Machine-learning estimates, not calculations

cubic LuIr₂ (110) covered by cubic HoHg (100) / ML-estimated r²SCAN+rVV10 / work of separation 4.09 J/m²
cubic Cs (100) covered by hexagonal MoP (0001) / ML-estimated r²SCAN+rVV10 / work of separation 1.49 J/m²
P213 RuGe(100) on P213 OsSi(100) / ML-estimated r²SCAN+rVV10 / work of separation 4.93 J/m²
cubic TaC (100) covered by tetragonal TiH₂ (112) / ML-estimated r²SCAN+rVV10 / work of separation 2.19 J/m²
Fd-3m LaRh2(100) on R-3m Sb2Te3(0001) / ML-estimated r²SCAN+rVV10 (remark: this method failed a lab check: work of separation) / work of separation 1.81 J/m²
cubic Ge (110) covered by tetragonal Cu₂S (100) / ML-estimated r²SCAN+rVV10 / work of separation 0.91 J/m²
interface between Ce (001) and ZnF₂ (110) / ML-estimated r²SCAN+rVV10 (remark: this method failed a lab check: a work of adhesion's change between two substrates) / work of separation 1.74 J/m²
P-6m2 ZrTe(10-11) on I4/mmm In(001) / ML-estimated r²SCAN+rVV10 / work of separation 1.86 J/m²
Ce(111) on CaF2(110) (fluorite structure) / ML-estimated r²SCAN+rVV10 (remark: this method failed a lab check: a work of adhesion's change between two substrates) / work of separation 0.95 J/m²
orthorhombic Fe₃C (010) covered by orthorhombic NbB (010) / ML-estimated r²SCAN+rVV10 / work of separation 4.68 J/m²
tetragonal SrGa₄ (112) covered by cubic HoS (100) / ML-estimated r²SCAN+rVV10 / work of separation 1.13 J/m²
I4/mcm CuAl2(110) on Fm-3m HoTe(100) / ML-estimated r²SCAN+rVV10 / work of separation 1.4 J/m²